Estimates, from a fitted model

# ML-estimated static dielectric constant; ML-estimated Young's modulus [GPa]; ML-estimated thermal conductivity k [W/(m K)]; ML-estimated T_m [K]
SrSnGe3O9 (space group P-6c2, hexagonal): 8.5 113 2.79 1700
Mg3Ge5Cd2N10: 9.9 210 13.4 1700
Ba5Ta2.83Nb1.17O15: 29.0 168 1.52 2100
Gd2BaGe4O12: 10.6 106 2.03 1700
BaNaO4V: 11.4 71 2.04 1500
ClHO4: 4.81 16.7 2.03 250
Sr5Sb3.42Nb0.58O15: 19.0 163 1.81 1900
Ca2ZnTiSe3O12: 11.9 86 1.37 1200
H3LaV2O8: 10.4 66 1.98 1000
TaZrErO6: 24.4 216 2.63 2400
MgTe0.25Se0.75O4: 7.5 108 4.01 1200
yttrium carbodiimide: 9.0 97 6.7 1400
BiMnS3: 36.1 60 1.20 1100
As3LiO9Zn: 8.3 101 3.04 1100
ErTiNbO6: 25.5 186 2.16 2000
Cs0.06Rb1.94SrCl4: 5.9 22.6 1.13 990
NbTiTbO6: 28.3 180 2.11 2000
MnNa2S3: 10.1 44.3 1.47 930
PbGd2O4 (space group I4/mmm, tetragonal): 27.5 112 1.75 1900
scandium iodide (space group R-3, rhombohedral): 7.5 24.2 1.23 1000
CaY3Cl11: 7.0 29.7 1.05 880
HNdS2O8: 8.1 66 1.96 930
AlSr3Sb3O12: 14.2 160 1.89 1800
RbTbSi2O6: 8.0 96 1.95 1700
MgZrTa2Se8: 39.7 59 1.52 1400
PrPO3: 13.0 115 2.76 1600
La3Sr2Sb3O14: 18.1 174 2.07 2000
SiAs4Ni2O14: 7.2 118 4.41 1300
PrYO3 (space group Pnma): 23.6 181 2.36 2400
GaNdSrO4: 19.5 177 2.82 1900
Li2Sr9O14: 13.3 105 1.51 1800
ErRb3As2O8: 9.4 66 1.75 1500